Neural-network predictions for possibly hypothetical materials.

monoclinic Pt2In2O7 in C2/c / ML-r²SCAN / electronic dielectric constant 6.6
orthorhombic Al2Si2O7 in Aea2, neutral Al vacancy (V_{Al}), Al-rich growth conditions / ML-r²SCAN / E_f 13.6 eV